Estimated by a model fitted to DFT

Within ML-predicted HSE, F on O's site next to Ta on Al's site in α-Al2O3 (R-3c) is found to have an E_bind ((F(O)–Ta(Al))[0] from F(O)[1+] + Ta(Al)[1-], isolated defects minus complex) of 1.11 eV.